Compound, Symmetry, Case, Theory, Result
K2LaZr2ScO8, P-421m, at 300 K, ML-DFT-r2SCAN, isotopically pure κ_ph 3.03 W/(m K)
zinc silicon phosphide (ZnSiP2), P-1, T = 300 K, ML-DFT-r2SCAN, isotopically pure κ_ph 19.2 W/(m K)
Ca5Ge2N6, Pbam, T = 300 K, ML-DFT-r2SCAN, isotopically pure κ_ph 3.23 W/(m K)
Zn4BaSe4S, R3m, temperature: 300, ML-DFT-r2SCAN, "isotropic average of the lattice thermal conductivity tensor at room temperature without isotopic disorder (phonon Boltzmann equation, r2SCAN meta-GGA) 3.3 W/(m K)"